Predictions of a model fitted to DFT for possibly hypothetical materials (not simulated directly)

With ML-r2SCAN+rVV10 with HSE06 band edges, we obtain for Ir incorporated on the Sr sublattice in monoclinic Sr6SeS5 [C2/m] (remark: further charges may be stable) a (0/1-) charge transition level below the CBM of 0.9 eV. Calculations on Zn incorporated on the Si sublattice in hexagonal SiC [P63mc] with ML-HSE06 (remark: further charges may be stable) yield a (0/1-) charge transition level below the CBM of 2.4 eV.